* Zr2CuAl4 (Pbcm): ML-r2SCAN enthalpy of formation -0.51 eV per atom
* VIrSe4 homobilayer: ML-r2SCAN+rVV10 (remark: this method failed a lab check) ideal work of separation 0.375 J/m²
* CrB/β-Ga2O3(001) interface: ML-r2SCAN with HSE06 band edges (remark: this method failed a lab check) electron barrier height 0.41 eV
* CuO2NH2Br (1-11) surface (P-1), from the bulk band edges: ML-HSE06 VBM depth below vacuum 7.42 eV
* BaNi3Ga2 (C2/m), (100) surface: ML-r2SCAN electron work function 3.01 eV
* amorphous Ga12Si13Sb11Se64: ML-r2SCAN+D3 (remark: a learned potential made the glass) ΔE_form -0.39 eV per atom
* Be7HgPo6Te2 (C2), Po on Be's site: ML-r2SCAN+rVV10 with HSE06 band edges (remark: further charges may be stable) (0/-) defect level above the top of the valence band 1.12 eV
* Ba8PtAgAu2 (I4/mmm): ML-r2SCAN plasma frequency ωp 2.28 eV
* Sc4Rh5Ir (C2/m): ML-r2SCAN enthalpy of formation -0.93 eV per atom
* MnGeS2 (Pm): ML-r2SCAN+rVV10 average lattice thermal conductivity κL at 300 K without isotope scattering (Boltzmann transport equation, r2SCAN) 3.3 W m⁻¹ K⁻¹
* Na2FeGeS4 (I-4): ML-r2SCAN (remark: without LO-TO splitting) top zone-centre optical mode 370 cm^-1
* NbIn12Cu3Ge3Se28 (P21): ML-r2SCAN estimated energy band gap 0.49 eV
* Be2AlO2N (100) surface (Cmc21): ML-r2SCAN specific surface energy 1.41 J/m²
* Gd5V2O12 (C2): ML-r2SCAN+U shear modulus 68 GPa
* TaVS4 (100) surface (C2/m), from the bulk band edges: ML-r2SCAN+U VBM depth below vacuum 5.96 eV
* CaMgSn2Se4 (P2/m), Mg-site vacancy (VMg): ML-HSE06 (remark: further charges may be stable) (0/-) defect level above the top of the valence band 0.00 eV
* ScAgZn2 (Fm-3m), (110) surface: ML-r2SCAN electron work function 4.06 eV
* IrSiSe3 (R-3): ML-r2SCAN estimated energy band gap 1.07 eV
* BiZr2O2 (105) surface (I4/mmm): ML-r2SCAN specific surface energy 0.99 J/m²
* Pm-3m YZn(110) on Pm-3m ErMg(100): ML-r2SCAN+rVV10 (remark: this method failed a lab check) work of separation W_sep 2.15 J/m²
* Bi2Mg4O9 (P-3c1), interstitial H: ML-DD-RSH-CAM (remark: further charges may be stable) (0/-) defect level above the top of the valence band 3.95 eV
* amorphous Zn11As8Te75Se6: ML-r2SCAN+rVV10 (remark: a learned potential made the glass) elastic modulus (E) 20.7 GPa
* AgAl3As2Se2 (Fmm2): ML-r2SCAN clamped-ion permittivity ε∞ computed with the r2SCAN functional 7.27
* RaRuO3 (R-3m), neutral O-site vacancy (VO), O-rich chemical potentials: ML-r2SCAN formation energy 3.43 eV
* Ra3Ca5Si4Sn2P12 (Pmn21): ML-TASK estimated energy band gap 1.63 eV
* K2NpI4Cl2 (C2/m): ML-r2SCAN+U+rVV10 estimated energy band gap 1.53 eV
* In0.5Al0.25Ga0.25As/Si on InP(001): ML-HSE06+SOC (remark: this method failed a lab check) band offset CBM(Si) − CBM(In0.5Al0.25Ga0.25As) -0.38 eV
* Na3SbO3 (I-43m), Cl substitutional on O (ClO), at the chemical potential limit most favorable to the defect: ML-r2SCAN with HSE06 band edges (remark: further charges may be stable) formation energy with the Fermi level at midgap 2.09 eV
* ScH2I2 (R-3): ML-r2SCAN+U+rVV10 effective mass of a hole (m*h) 1.91 m_0
* Ca3AsN(110) [Pnma] covered by BaTe(100) [Fm-3m]: ML-r2SCAN+rVV10 with HSE06 band edges band offset VBM(BaTe) − VBM(Ca3AsN) -1.72 eV
* CaZn2P2(0001) [P-3m1] covered by MgSiAs2(110) [I-42d]: ML-r2SCAN+rVV10 with HSE06 band edges band offset VBM(MgSiAs2) − VBM(CaZn2P2) -0.38 eV
* C5H5Ag2Cl2NS (C2/c): ML-r2SCAN+rVV10 effective mass of a hole (m*h) 3.7 m_0